Note: every value here is a machine-learned estimate of the named method's result; none was calculated or measured. Some random noise has been added.

Entry for the first-neighbour pair formed by the Al_i defect and substitutional Sb on the O site in Al2O3 (C2/m) (remark: all defects neutral): ML-HSE06 defect-defect binding energy = about 3.6 eV.
What does ML-HSE06 give for the complex binding energy (sum of the two neutral formation energies minus that of the neutral pair) of an interstitial Li atom with Li at a site normally held by Zn as its nearest neighbour in zinc-blende ZnS? 3.8 eV.
Entry for one Mn atom adsorbed on the sheet adjacent to the Ni-on-Mo substitution in monolayer MoSe2: ML-HSE06 neutral-pair binding energy = 3.25 eV.
The ML-HSE06 functional places the pairing energy (isolated neutral defects minus neutral pair, positive if bound) for an extra C atom between lattice sites and substitutional Ni on the Al site side by side in zinc-blende AlAs at 1.4 eV.
